Estimates, from a fitted model

# ML-estimated low-frequency dielectric constant; ML-estimated room-temperature thermal conductivity [W/(m K)]; ML-estimated atomic volume Ω [Å³]; ML-estimated bulk modulus B [GPa]; ML-estimated band gap [electronvolts]
K3YB2S6: 8.8, 1.3, 24.5, 25, 3.21
palladium chloride PdCl: 8.2, 5.7, 20.4, 35, 1.51
TlC3I7: 9.0, 0.8, 35.3, 10, 2.15
Ba2SrGe2O7 [P-421m]: 10.1, 1.9, 16.97, 79, 5.00
Hg3C2Br11: 9.1, 0.52, 31.6, 10, 3.21
Ba2YTa0.02Nb0.98Ce0.016O6.032: 42.8, 3.1, 15.01, 150, 3.81
Li2.85Rb0.15TaB0.076O4.115: 13.1, 1.8, 10.33, 80, 4.88
hafnium titanium lead oxide Hf0.6Ti0.4PbO3: 277, 1.6, 13.58, 100, 3.62
Tm2O2(SO4): 11.1, 3.5, 11.72, 130, 6.95
MoAs4Se8O29: 10.6, 2.8, 14.20, 31, 3.38
Sr(ClO3)2: 5.8, 1.7, 15.37, 29, 7.41
sodium copper nickel fluoride NaCuNiF5: 5.7, 2.7, 11.79, 55, 3.79
yttrium vanadium bismuth oxide Y0.44VBi0.56O4: 25.8, 2.2, 13.60, 110, 2.59
CaTb6Hf7SiO26: 21.2, 1.8, 12.70, 180, 5.48
aluminum molybdenum oxide Al2Mo3O12: 6.3, 4.6, 14.82, 38, 3.96
K3PO4: 6.9, 1.6, 16.42, 39, 6.10